# A fitted model's guesses for possibly hypothetical materials

MgN₂Zn₂ (#164), Hᵢ / ML-DD-RSH-CAM (remark: further charges may be stable) / transition level above valence band (+1/0) 1.64 eV
ordered CdTe₀.₅S₀.₅ (#122) / ML-r²SCAN+rVV10 (remark: without LO-TO splitting) / highest zone-center phonon frequency 273 cm⁻¹
AsIn₄P₈Sb₂Sr₁₈ (#146) / ML-HSE06 / predicted band gap 0.04 eV
(010)-oriented Ga₂N₄SiZn surface (#12) / ML-r2SCAN / ionization potential 5.44 eV
β-Ga₂O₃(100) contacted by Ti₃Ir / ML-r²SCAN with HSE06 band edges (remark: this method failed a lab check) / electron barrier 0.08 eV
CuInSe₄Zn₂ (#8) / ML-r2SCAN / mean lattice thermal conductivity with one isotope of each element at 300 K by the Boltzmann equation in r2SCAN 5.7 W/(m K)
Ru(0001)/fluorite-type PbF₂(111) interface / ML-r²SCAN+rVV10 with HSE06 band edges / electron barrier 2.38 eV
CaAl₂O₄ (calcium monoaluminate) (#4), neutral Va_Ca, μ_Ca at the Ca-rich limit / ML-r2SCAN / formation energy 10.78 eV
film of CaZn₂As₂(0001) on TlInSe₂(100), fit 2 / ML-r²SCAN+rVV10 (remark: this method failed a lab check) / work of separation 0.38 J/m²
Mg₂TiO₄ (dimagnesium titanate) (#13), (120) surface plane / ML-r2SCAN / ionization potential 6.33 eV
(-132)-oriented BCa₁₂Cu₆O₃Sc₂ surface (#1) / ML-r2SCAN / surface energy 0.69 J/m²
a-Si₁₅Ge₆Te₅₃Se₂₆ / ML-r²SCAN with HSE06's shift (remark: a learned potential made the glass; this method failed a lab check) / predicted Tauc gap 0.88 eV